Estimated by a model fitted to DFT

{"formula": "cesium lead fluoride (100) (Pm-3m)/iron(II) fluoride (110) (P4_2/mnm)", "xc": "ML-r²SCAN+rVV10", "W_sep [J m-2]": 0.6}